Estimated by a model fitted to DFT

formula & method & remark & work of separation [J/m²] \\
\hline
F-43m gallium phosphide (100) on a Pca21 Bi2MoO6(100) substrate & estimated r2SCAN+rVV10 & - & 0.98 \\
I4/mmm Y2BiO2(101) on P-62m TaN(11-20) & estimated r2SCAN+rVV10 & - & 1.4 \\
Fm-3m lanthanum dihydride (111) on a Cmcm sodium tetrafluoroaluminate (010) substrate & estimated r2SCAN+rVV10 & this method failed a lab check: work of separation & 0.41 \\
Imm2 Cu2GeTe3(101) on I4/mmm WSi2(101) & estimated r2SCAN+rVV10 & - & 1.55 \\
Fm-3m triiron silicide (100) on a Pm-3m ScPt3(111) substrate & estimated r2SCAN+rVV10 & - & 3.91 \\
R-3 ZnPtF6(01-12) on a R-3 magnesium titanate (01-12) substrate & estimated r2SCAN+rVV10 & - & 1.3 \\
scandium(0001)/litharge-type tin monoxide (001) interface & estimated r2SCAN+rVV10 & this method failed a lab check: a work of adhesion's change between two substrates & 1.25 \\
Y(0001) on SrMoO3(110) (cubic perovskite structure) & estimated r2SCAN+rVV10 & this method has passed no lab check, and failed one on pairs that react & 3 \\
P4/nmm lanthanum oxychloride (001) on a R-3m LiRhO2(10-14) substrate & estimated r2SCAN+rVV10 & - & 0.53 \\
Fd-3m NdPt2(111) on I4/mmm ZrAl3(001) & estimated r2SCAN+rVV10 & - & 3.35 \\
P42/nmc hafnium oxide (100) on a P42/mnm iron(II) fluoride (001) substrate & estimated r2SCAN+rVV10 & - & 1.33 \\
CuZn(110)/rock salt-type hafnium carbide (001) interface & estimated r2SCAN+rVV10 & this method has passed no lab check, and failed one on pairs that react & 2.23 \\
tin(100)/B-type pentoxide-type tantalum pentoxide (111) interface & estimated r2SCAN+rVV10 & this method failed a lab check: a work of adhesion's change between two substrates & 0.46 \\
I4/mcm strontium disulfide (112) on a Cmcm dysprosium chloride (010) substrate & estimated r2SCAN+rVV10 & - & 0.43 \\
Pm-3n Nb3Pt(110) on a R-3m PtCoO2(0001) substrate & estimated r2SCAN+rVV10 & - & 6.62 \\
F-43m zinc sulfide (100) on an I41/a barium tungstate (112) substrate & estimated r2SCAN+rVV10 & - & 0.69 \\
P42/mnm V8N(100) on an I4/mmm Ba2ZnN2(001) substrate & estimated r2SCAN+rVV10 & this method failed a lab check: work of separation & 2.14 \\
P6/mmm NdGa2(10-12) on a P6/mmm tantalum diboride (10-11) substrate & estimated r2SCAN+rVV10 & - & 2.32 \\
C2/m TaTe2(20-1) on R-3m Ba3P2O8(0001) & estimated r2SCAN+rVV10 & this method failed a lab check: work of separation & 0.32 \\
P63/mcm pentatitanium trisilicide (10-10) on a P6/mmm tantalum diboride (10-11) substrate & estimated r2SCAN+rVV10 & - & 4.1 \\
P212121 BaSiO3(001) on R-3m NaTmS2(10-14) & estimated r2SCAN+rVV10 & - & 0.67 \\
I4/mmm NbPd3(001) on an I41/a strontium molybdate (001) substrate & estimated r2SCAN+rVV10 & this method failed a lab check: work of separation & 2.17 \\
P63mc cadmium selenide (11-20) on a P2/c gadolinium tantalate (010) substrate & estimated r2SCAN+rVV10 & - & 0.59 \\
P63/mmc Re(10-10) on P4/mmm FePt(101) & estimated r2SCAN+rVV10 & - & 4.77 \\
Fddd scandium(III) telluride (001) on a R-3m KYS2(0001) substrate & estimated r2SCAN+rVV10 & - & 0.25 \\
P4/mmm CoPt(101) on an I-42d copper gallium sulfide (101) substrate & estimated r2SCAN+rVV10 & this method failed a lab check: work of separation & 1.52 \\
P6/mmm CoSn(0001) on Fm-3m Pb(111) & estimated r2SCAN+rVV10 & - & 2.05 \\
I4/mcm cobalt distannide (101) on a Fm-3m vanadium dihydride (111) substrate & estimated r2SCAN+rVV10 & - & 1.41 \\
platinum(001)/B-terminated rhombohedral MoB2-type molybdenum diboride (0001) interface & estimated r2SCAN+rVV10 & this method has passed no lab check, and failed one on pairs that react & 4.61 \\
P-3m1 Ni2In3(01-11) on a Pm-3m LaMg(100) substrate & estimated r2SCAN+rVV10 & - & 2.14 \\
iridium(001)/TiSi-terminated Mn5Si3-type pentatitanium trisilicide (10−11) interface & estimated r2SCAN+rVV10 & this method has passed no lab check, and failed one on pairs that react & 5.64 \\
Fm-3m zirconium dodecaboride (100) on a Fm-3m yttrium nitride (100) substrate & estimated r2SCAN+rVV10 & this method failed a lab check: work of separation & 1.99 \\